Task: estimate the ML-r²SCAN result for MnF3 [No. 62].
Answer: lattice vibrational free energy at 1000 K -264 meV per atom

Q: What does ML-r2SCAN+U give for Ca2NiSnO6 [P21/c]?
A: The lower limit of lattice thermal conductivity is 1.72 W/m·K.